These calculated values have been blurred a little, so none is exact

| Crystal | Symmetry | System | Theory | Remark | Result |
|---|---|---|---|---|---|
| AlN | P63mc | Fe hopping via vacancies, wurtzite, on Al's site, paired with a vacancy of Al, charge -3, unpaired electrons: 5 | approximate r2SCAN | - | migration barrier (within the (0 0 1) plane) 1.8 eV |
| θ-Al2O3 | - | F on O's site next to N on O's site | approximate HSE06 | - | neutral binding energy 4.57 eV |
| 3C-SiC | - | 1NN complex of substitutional C on the Si site with Al occupying one Si site | approximate HSE06 | Al_Si(0) may not be converged | pair binding energy at total charge 0 0.45 eV |
| BN | P63/mmc | S migration by the vacancy mechanism, hexagonal, on N's site, paired with a vacancy of N, charge +2 | approximate HSE06 | The guest and the vacancy have formal charges of one sign, so they may repel, and be kept together only by the definition; At the highest saddle the closed shell isn't the lowest electronic state | migration barrier (in all three dimensions) 5.05 eV |
| o-HfO2 | Pca21 | nearest-neighbour pair of Ta substituting for Hf and C occupying one O site | approximate HSE06 | some electrons of C_O–Ta_Hf(-5) may be the host's own; C_O–Ta_Hf(-5) may not be converged; some electrons of Ta_Hf(-3) may be the host's own | binding energy of the -5 complex -0.01 eV |
| argutite (GeO2) | - | substitutional N on the O site with substitutional N on the O site as its nearest neighbour | approximate HSE06 | the host may rearrange around N_O–N_O(+4); the host may rearrange around N_O(+4) | pair binding energy at total charge +4 2.84 eV |
| β-Si3N4 | - | Mg_Si-P_Si complex | approximate HSE06 | - | +1/0 ionization level above the VBM -0.26 eV |
| alpha-quartz SiO2 | P3221 | S substituting for O in the first coordination shell of S on the O sublattice | approximate HSE06 | - | +2/+1 level relative to the VBM 1.62 eV |
| Hf0.5Zr0.5O2 in hafnia's polar orthorhombic form, with Hf and Zr in alternate (001) planes | - | Ga on Hf's site next to Ta on Hf's site | approximate HSE06 | - | association energy for Ga_Hf(-1) + Ta_Hf(0) → Ga_Hf–Ta_Hf(-1) -0.19 eV |
| wurtzite GaN | - | Ca-on-Ga substitution in the first coordination shell of Be at a site normally held by Ga | approximate HSE06 | - | defect-pair binding energy for Be_Ga(0) + Ca_Ga(0) → Be_Ga–Ca_Ga(0) 0.67 eV |
| zinc-blende GaP | F-43m | one N atom in place of a host P atom paired with the P vacancy at nearest-neighbour distance | approximate HSE06 | N_P–v_P can rearrange into a lower defect; v_P can rearrange into a lower defect | binding energy, neutral complex from neutral partners 0.18 eV |
| crystalline InGaZnO4, with Ga and Zn ordered in rows | - | O at an interstitial site and Mg substituting for Zn side by side | approximate HSE06 | - | energy released by the reaction Mg_Zn(0) + O_i(+1) + h⁺ → Mg_Zn–O_i(+2) 0.59 eV |